Rough figures, taken from calculations and perturbed at random.

For a system consisting of the S-for-Si substitution in layer 1 of a-Ti$_{0.50}$Si$_{0.50}$/Si interface sample 11 (site 3, NN: 6 Ti + 2 Si), the approximate HSE06 (Ansatz, unrelaxed, k points: 2) segregation energy from the bulk is about -1.85 eV.
Note on a defect pair of F at the O position and Hf at the Y position in cubic yttrium oxide (Ia$\bar{3}$, No. 206): binding energy (positive if they attract) (Fermi level at the host's own trapped hole's level) with approximate hybrid DFT (HSE06) is about -0.39 eV.
Approximate HSE06 + spin-orbit coupling predicts the segregation energy from the bulk for the Ga-on-Ge defect in atomic layer 5 (site 3, next to 3 Ge and 1 Si atoms) of the Si$_{0.5}$Ge$_{0.5}$/amorphous Ti$_{0.50}$(Si,Ge)0.50 junction, sample 9 to be about -0.7 eV.
With exchange and correlation described by approximate r2SCAN+rVV10, the unrelaxed work of separation for the ZrSiSe/ML ZrSe$_3$ contact is 0.2 J/m².
The approximate hybrid DFT (HSE06) prediction for the segregation energy (from the interior of Ge) of interstitial copper at the interface of GaAs grown on (110)-oriented germanium (incorporated dose: 1.46x10^14 at/cm2) (remark: another sort of site lies lower) is -0.06 eV.
Note on a-HfO$_2$ with a Mg overlayer (remark: a learned potential made the glass): unrelaxed work of separation with approximate DFT (r2SCAN) is 1.76 J/m².
For a defect pair of Ge at the Al position and a vacant N site in AlN (aluminum nitride), the transition level above valence band (+1/0) expected from approximate DFT (r2SCAN) is 2.59 eV.
The approximate hybrid DFT (HSE06) segregation energy (from the interior of Si0.25Ge0.75) for the Ge/Si$_{0.25}$Ge$_{0.75}$(001) heterojunction with Cu incorporated interstitially at the interface (incorporated dose: 1.59x10^14 at/cm2) (remark: another sort of site lies lower; the alloy is an ordered stand-in) is about 0.0 eV.
For the CdSe$_{1-x}$Te$_x$ (x = 0.8125)/MgS$_{1-x}$Te$_x$ (x = 0.9375) heterojunction (substrate: MgS$_{0.0625}$Te$_{0.9375}$(110)), the electron barrier from the first layer into the second at the approximate HSE06 + spin-orbit coupling level of theory is about 1.2 eV.
The short answer is that the approximate PBE0 binding energy (positive if they attract) (Sn_Si(0) + Zr_Si(0) → Sn_Si–Zr_Si(0)) for a defect pair of Sn at the Si position and Zr at the Si position in low quartz (silica) is about 0.1 eV.
Method: approximate hybrid DFT (HSE06); property: metastable transition level below conduction band (+3/+2); structure: a defect pair of Si at the Ga position and a vacant N site in GaN (gallium nitride); value: about 3.1 eV.
